PdAs2 deposited on α-Ga2O3(11-20) by ML-r²SCAN with HSE06 band edges (remark: this method failed a lab check) → hole barrier 3.25 eV
CaRb2F6 (space group P-1) by ML-r²SCAN+rVV10 → elastic constant (C12) 26 GPa
Zn5Ni2Ir4Pt5Rh4 (space group Immm) by ML-r²SCAN → log moment slope with log volume 2.78
InAl2Sb3 (space group Amm2, #38) by ML-r²SCAN+rVV10 → density 4.75 g/cm³
Li3Ru2In (space group Cm, #8) by ML-r²SCAN → highest plasma frequency 5.34 eV
Sr2Tl2AsP5 (space group P21/c), at 300 K by ML-r²SCAN → median speed (heat carriers) 1.51 km/s
CH5ClN6 (space group P21/c, #14) by ML-r²SCAN+rVV10 → density 1.73 g/cm³
Pt9AgIn2 (space group P4/mmm, #123) by ML-r²SCAN → states at Fermi level 0.92 per eV per atom
ZrRuGa (space group P-62m, #189) by ML-r²SCAN → least unscreened plasma energy over polarisations 2.23 eV
AlCoO3 (space group P21, #4) by ML-HSE06 → estimated least direct gap 3.65 eV
MnVS2O8 (space group Cmcm, #63) by ML-r²SCAN+U → vibrational free energy (1000 K) -155 meV/atom
Bi2W3O10(TeO3)2 (space group C2/c) by ML-r²SCAN → estimated least direct gap slope with log volume 1.85 eV
HgBeS2 (space group Pna21, #33), aluminum-for-beryllium substitution (Al_Be) by ML-DD-RSH-CAM (remark: further charges may be stable) → transition level below conduction band (+1/0) 0.08 eV
Ni2In3 on 6H-SiC(000-1) by ML-r²SCAN with HSE06 band edges (remark: this method failed a lab check) → hole barrier 1.44 eV
Ca3Ni2Ag7 (space group R-3m) by ML-r²SCAN → resistivity times mean free path along worst axis 17.4 ×10⁻¹⁶ Ω m²
Y2Ni2Sn (space group P4/mbm) by ML-r²SCAN → cohesive energy with spin-orbit coupling 4.64 eV/atom
Gd2Zr14Ga16Si21Ag3 (space group Cm, #8) by ML-r²SCAN → width of hyperbolic range 0.000 eV
Nd3Fe6Sn4Ge2 (space group I4/mmm) by ML-r²SCAN (remark: 4f moments left out) → spin polarisation of current 50 %
La3YC (space group Cm, #8) by ML-r²SCAN → lowest plasmon 10.8 eV
Sr2SiS3 (space group Pnnm, #58) by ML-r²SCAN+rVV10 → estimated least direct gap 1.99 eV
AgZrRhS4 (space group Imma, #74) by ML-r²SCAN → hole mass (along c) 0.93 m_e
NaSn2Br5 (space group P21/c, #14) by ML-r²SCAN shifted to the HSE06 gap+SOC → direct absorption at 589 nm 0.0 per μm
CsAl3As2S2 (space group P-4m2, #115) by ML-r²SCAN → largest harvesting figure 0.05 GPa
TaCuGe (space group P4/nmm, #129) by ML-r²SCAN → elastic constant (C33) 312 GPa